- a-MgO0.76N0.16: an ML model of a learned potential density 2.87 g/cm³